Estimated by a model fitted to DFT

Q: What does ML-estimated HSE06 give for As on O's site next to Ta on Hf's site in baddeleyite-type HfO2?
A: The binding energy of the pair in charge state 0 is 0.75 eV.

Task: estimate the ML-predicted HSE06 result for C on O's site next to Fe on Al's site in α-Al2O3 in R-3c (remark: shallow levels aren't counted).
Answer: energy of the -1/-2 transition below the conduction band bottom 2.78 eV

Q: What does ML-HSE06 give for the Ga_Si-Se_Si pair in 4H-SiC in P63mc?
A: The binding energy of the pair in charge state -1 is 0.13 eV.

Task: estimate the ML-estimated HSE06 result for a nearest-neighbor pair of Sn at a Zr site and Nb on the Zr site in monoclinic ZrO2 in P21/c.
Answer: binding energy (positive if they attract) (Nb_Zr(-1) + Sn_Zr(-2) → Nb_Zr–Sn_Zr(-3)) -0.23 eV

Q: What does ML-HSE06 give for the Be_i-Be_i pair in MgO in Fm-3m?
A: The charge-neutral pair binding energy is 0.91 eV.

Task: estimate the ML-predicted HSE06 result for the Ti_Zn-V_Zn complex in sphalerite (ZnS).
Answer: neutral complex dissociation energy 3.55 eV

Task: estimate the ML-predicted HSE06 result for the Ba_Si-La_Si pair in β-Si3N4 (remark: shallow levels aren't counted).
Answer: position of the -1/-2 level above the VBM 2.57 eV

Q: What does ML-HSE06 give for the nearest-neighbour configuration of substitutional P on the N site and one Cu atom in an interstitial position in cubic BN?
A: The E_B (neutral) is 0.64 eV.

Q: What does ML-predicted HSE06 give for a complex of yttrium at an aluminum site and a Mn_i interstitial in wurtzite AlN (remark: shallow levels aren't counted)?
A: The position of the +4/+3 level above the VBM is 0.04 eV.

Task: estimate the surrogate r2SCAN result for Cr(Zr) diffusing via V(Zr) in ZrN in Fm-3m (rock-salt).
Answer: energy barrier for diffusion (excluding formation) 3.73 eV

Task: estimate the ML-estimated HSE06 result for Mg in place of one Si atom paired with P on the O site in hafnon, HfSiO4.
Answer: binding energy for all-neutral constituents 4.46 eV

Q: What does ML-predicted HSE06 give for a nearest-neighbor pair of a Sc_In substitution and a P atom occupying an O site in bixbyite In2O3 (remark: shallow levels aren't counted)?
A: The +3/+1 charge-state transition energy above the VBM is 1.82 eV.

Q: What does ML-HSE06 give for Te_int carrying total charge 0 in CaF2 in Fm-3m (fluorite-type)?
A: The migration energy is 0.76 eV.

Q: What does ML-HSE06 give for Hf in place of one Ga atom next to a vacant Ga site in zinc-blende GaAs (remark: shallow levels aren't counted)?
A: The transition level below conduction band (0/-1) is 1.14 eV.

Q: What does surrogate r2SCAN give for La on Al moving with a neighbouring V_Al carrying total charge -3 in AlAs in F-43m (zinc-blende)?
A: The migration energy is 2.35 eV.

Q: What does ML-estimated r2SCAN give for the interstitial Br atom [-1] in α-quartz SiO2?
A: The rate-limiting migration barrier is 0.3 eV.

Q: What does ML-estimated HSE06 give for vanadium (V, which isn't a vacancy) on Ge's site next to interstitial N in zinc-blende SiGe in F-43m (an ordered alloy) (remark: shallow levels aren't counted)?
A: The charge-state transition level (+/0) referenced to the VBM is 0.07 eV.

Q: What does ML-predicted HSE06 give for the Be_i-F_i complex in zinc-blende ZnTe (remark: shallow levels aren't counted)?
A: The E(+1/-1) − E_VBM is 1.77 eV.

Task: estimate the estimated HSE06 result for the Cu_i-N_i pair in diamond (remark: shallow levels aren't counted).
Answer: position of the +1/0 level above the VBM 1.4 eV

Q: What does estimated HSE06 give for a vacancy left by a missing O atom adjacent to one Zn atom in place of a host Cu atom in cuprite Cu2O?
A: The association energy for Zn_Cu(-1) + v_O(0) → Zn_Cu–v_O(-1) is 0.34 eV.

Task: estimate the ML-predicted r2SCAN result for Ti in interstitial configuration carrying total charge +4 in ZnSe in F-43m (zinc-blende).
Answer: activation energy for migration 1.73 eV

Task: estimate the estimated HSE06 result for an extra, interstitial hafnium atom next to interstitial oxygen in HfZrO4 in Pc (an ordered alloy).
Answer: pair binding energy for a Fermi level at the conduction band's bottom 0.28 eV

Q: What does estimated HSE06 give for the +2 state of Cd_i in Sc2O3 (bixbyite)?
A: The migration barrier is 1.34 eV.

Task: estimate the ML-predicted r2SCAN result for Ag on interstitial sites with charge +1 in GaN in P63mc (wurtzite).
Answer: migration energy 0.72 eV